Learned estimates of DFT results for materials that may not exist (not simulated directly).

Formula, Method, Remark, eWF [eV]
ReTi/amorphous SiO₂, ML-r2SCAN, a learned potential made the glass; this method failed a lab check, 3.80